Estimated by a model fitted to DFT

With ML-r2SCAN+rVV10, we obtain for Pm-3m YbPd(110) on Fm-3m Co(111) an ideal work of separation of 2.5 J m⁻².
Calculations on PdHg(111) (P4/mmm) on TiSi2(001) (Cmcm) with ML-r2SCAN+rVV10 yield an ideal work of separation of 2.6 J m⁻².
Calculations on ZrB12(110) (Fm-3m) on YB12(110) (Fm-3m) with ML-r2SCAN+rVV10 yield an ideal work of separation of 6.3 J m⁻².
With ML-r2SCAN+rVV10, we obtain for P21/m PbTi3O7(100) on Fm-3m CaF2(110) an ideal work of separation of 1.1 J m⁻².
With ML-r2SCAN+rVV10, we obtain for Fm-3m YSe(100) on Fm-3m ThO2(111) (remark: this method failed a lab check: work of separation) an ideal work of separation of 0.6 J m⁻².
With ML-r2SCAN+rVV10, we obtain for P6/mmm TiB2(10-12) on P4/nmm BiOCl(001) (remark: this method failed a lab check: work of separation) an ideal work of separation of 1.6 J m⁻².
With ML-r2SCAN+rVV10, we obtain for P63/mmc Ta2AlC(0001) on I-4 Cu2ZnSnSe4(100) (remark: this method failed a lab check: work of separation) an ideal work of separation of 3 J m⁻².
With ML-r2SCAN+rVV10, we obtain for Lu2Ti2O7(110) (Fd-3m) on BaTiO3(100) (P4mm) an ideal work of separation of 1.2 J m⁻².
Calculations on NiMnSb(111) (F-43m) on ZnSe(111)A (F-43m) with ML-r2SCAN+rVV10 (remark: this method failed a lab check: work of separation) yield an ideal work of separation of 1.8 J m⁻².
With ML-r2SCAN+rVV10, we obtain for NbC(100) (Fm-3m) on AuSn4(110) (Ccce) an ideal work of separation of 1 J m⁻².
Calculations on Ti3InN(110) (Pm-3m) on ScB12(110) (Fm-3m) with ML-r2SCAN+rVV10 yield an ideal work of separation of 5.7 J m⁻².
Calculations on NiB(010) (Cmcm) on NbTe4(100) (P4/mcc) with ML-r2SCAN+rVV10 yield an ideal work of separation of 1 J m⁻².
Calculations on Bi(0001) on Si3N4(10−10) (β-silicon nitride structure) with ML-r2SCAN+rVV10 (remark: this method failed its lab check) yield an ideal work of separation of 0.7 J m⁻².
With ML-r2SCAN+rVV10, we obtain for Pbcn FeAl3Si2(001) on F-43m InP(110) (remark: this method failed a lab check: work of separation) an ideal work of separation of 1.8 J m⁻².
With ML-r2SCAN+rVV10, we obtain for MoSi2(001) (I4/mmm) on LaMg3(100) (Fm-3m) an ideal work of separation of 2.6 J m⁻².
With ML-r2SCAN+rVV10, we obtain for In(101) on HfGeO4(112) (scheelite type) (remark: this method failed a lab check: a work of adhesion's change between two substrates) an ideal work of separation of 1.2 J m⁻².
Calculations on Cmcm Zr3AlN(021) on P63/mmc Ti(10-11) with ML-r2SCAN+rVV10 yield an ideal work of separation of 4 J m⁻².
With ML-r2SCAN+rVV10, we obtain for NbAs2(001) (C2/m) on Al2O3(01-12) (R-3c) (remark: this method failed a lab check: work of separation) an ideal work of separation of 1.8 J m⁻².
Calculations on SrGa2Te4(010) (Cccm) on HgF2(111) (Fm-3m) with ML-r2SCAN+rVV10 yield an ideal work of separation of 1 J m⁻².
With ML-r2SCAN+rVV10, we obtain for Ag2F(01-11) (P-3m1) on PdCoO2(0001) (R-3m) an ideal work of separation of 2.6 J m⁻².
With ML-r2SCAN+rVV10, we obtain for NbSb2(001) (C2/m) on LiPd(10-10) (P-6m2) an ideal work of separation of 2.7 J m⁻².
With ML-r2SCAN+rVV10, we obtain for PdSi(111) (Pnma) on HfRu(110) (Pm-3m) an ideal work of separation of 3.9 J m⁻².
Calculations on CrB(111) (Cmcm) on Hf(10-10) (P63/mmc) with ML-r2SCAN+rVV10 yield an ideal work of separation of 4.8 J m⁻².
With ML-r2SCAN+rVV10, we obtain for IrGe(011) (Pnma) on AlNbO4(20-1) (C2/m) (remark: this method failed a lab check: work of separation) an ideal work of separation of 0.6 J m⁻².